rhombohedral F7Se4Ge9 [R3, #146] | ML-r2SCAN+rVV10 | shear modulus G 10 GPa
SmPdSb [P63/mmc] | ML-r2SCAN | shear modulus G 36 GPa
triclinic AcMoO4I [P-1, #2], point defect Mg_Ac, defect formation energy minimized over growth conditions | ML-r2SCAN with HSE06 band edges (remark: further charges may be stable) | defect formation energy at mid-gap 1.9 eV
SrGe contact on β-Ga2O3 (001) | ML-r2SCAN with HSE06 band edges (remark: this method failed a lab check) | n-type barrier height -0.1 eV
tetragonal Al15Tl3In2Sb8As12 [P-4m2, #115], point defect C_As | ML-HSE06 (remark: further charges may be stable) | charge-state transition level (-/0) referenced to the VBM 0.1 eV
rhombohedral Mg3HgO4 [R-3m, #166] | ML-HSEsol | high-frequency dielectric constant ε∞ 4.0
amorphous Al0.59Ta0.31Si0.1O1.86 | ML-r2SCAN (remark: a learned potential made the glass) | energy of formation -3.0 eV per atom
Sc2Cu3 [P-3], (0001) surface | ML-r2SCAN | E_vac − EF 3.3 eV
triclinic C36Br26N8 [P-1, #2] | ML-r2SCAN+rVV10 | CBM effective mass 5 m₀
HfOs contact on Ge (110) | ML-r2SCAN with HSE06 band edges (remark: this method failed a lab check) | n-type barrier height 0.4 eV
LiSc5Al2Bi5 [P2] | ML-r2SCAN | average linear thermal expansion coefficient at 300 K 14 ×10⁻⁶ K⁻¹
trigonal ScMn5C4N2 [P-3m1, #164] | ML-r2SCAN | formation energy from the elements -0.3 eV per atom
monoclinic Mg2Ag2GeBi [C2/m, #12] | ML-r2SCAN+rVV10 | estimated energy band gap 0.0 eV
Lu3RhO6 [R-3] | ML-r2SCAN | CBM effective mass 5 m₀
monoclinic RuOsP4 [P2/m, #10] | ML-GW (G0W0@r2SCAN) | estimated energy band gap 0.9 eV
tetragonal SrWO4 [I41/a, #88] | ML-r2SCAN+U | static relative permittivity 9
rhombohedral RbMgAuICl3 [R-3, #148], 300 K | ML-r2SCAN | lattice thermal conductivity κ_pure of isotopically pure material 0.4 W/m-K
orthorhombic LuSn3BO6 [Pnma, #62] | ML-PBEsol | shear modulus G 26 GPa
RuAl(110) on LiTaO3(10−10) (lithium niobate structure) | ML-r2SCAN+rVV10 with HSE06 band edges | n-type barrier height 1.4 eV
amorphous Ba97Si3 oxide | ML-r2SCAN with HSE06's shift (remark: a learned potential made the glass; this method failed a lab check) | estimated Tauc bandgap Eg 3.5 eV
beryllium in copper at 800 K | ML-r2SCAN | segregation free energy at grain boundaries (ΔF_seg) -0.4 eV
triclinic La4Sc2MoW2O18 [P-1, #2] | ML-r2SCANh | static relative permittivity 25
amorphous Te0.66Sb0.12Ga0.12As0.1 | ML-r2SCAN+D3 (remark: a learned potential made the glass) | estimated bandgap energy with band tails omitted 1.0 eV
amorphous Al69P19Na7Ba5 oxide | ML-r2SCAN+rVV10 (remark: a learned potential made the glass) | ρ 3.0 g/cm^3